Approximate values: calculated results with some random noise added.

Note that the approximate DFT-r2SCAN metastable ε(3+/2+) − Ev for the point defect N_{O} in beta-gallia is about -0.46 eV.
The approximate r2SCAN+rVV10 result for the W_sep of tetragonal Cu2ZnGeS4(110) deposited on cubic La2Hf2O7(110) is 0.33 J m-2.
Using approximate DFT-r2SCAN, we find that the complex binding energy for Si_{Ga}[+] + Sn_{In}[+] ⇌ (Si_{Ga}–Sn_{In})[2+] (> 0 is attractive) for the Si_{Ga}–Sn_{In} center in CuAu-type InGaAs2 (ordered alloy) is -0.4 eV.
The approximate DFT-r2SCAN prediction for the complex binding energy for Al_{Si}[−] + V_{O}[2+] ⇌ (Al_{Si}–V_{O})[+] (> 0 is attractive) of the Al_{Si}–V_{O} center in sinoite (disilicon dinitride oxide) is 2.06 eV.
The approximate DFT-HSE06 complex binding energy for neutral defects (> 0 is attractive) for the O_{N}–Si_{Al} center in wurtzite aluminium nitride is about 2.2 eV.
Approximate DFT-HSE06 puts the complex binding energy for neutral defects (> 0 is attractive) for the Cl_{O}–Sc_{Zr} center in monoclinic zirconium oxide at about 5.1 eV.
The approximate PBE0 metastable ε(0/−) − Ev for the point defect Sr_{Hf} in monoclinic hafnium zirconate (Pc, ordered alloy) is 1.2 eV.
The band offset VBM(MgBr2) − VBM(YOI) for an YOI/MgBr2 heterobilayer (remark: this method failed a lab check: barrier for holes), according to approximate r2SCAN+rVV10 with HSE06 band edges, is -1.64 eV.
According to approximate DFT-HSE06, the complex binding energy for Fermi level at the host's own trapped hole's level (> 0 is attractive) for Zn on In's site next to Zn on In's site in bixbyite In2O3 (Ia-3) (remark: the host may rearrange around Zn_In–Zn_In(+2); the host may rearrange around Zn_In(+1)) equals 0.8 eV.
The approximate DFT-HSE06 value of the ε(+/0) − Ev for the In_{Sn}–Sb_{Sn} center in rutile stannic oxide (P42/mnm) is 0.08 eV.
Approximate DFT-HSE06 | Al on Si's site next to interstitial Cu in alpha-quartz SiO2 (P3221) | complex binding energy for neutral defects (> 0 is attractive) | 6.23 eV
The approximate r2SCAN+rVV10 with HSE06 band edges result for the band offset CBM(TeO2) − CBM(WS2) of a TeO2/WS2 heterobilayer is about 1.01 eV.
Result for the B_{Mg}–Na_{Mg} center in cubic magnesia (Fm-3m), approximate DFT-HSE06 level, Ec − ε(0/−): about 0.03 eV.
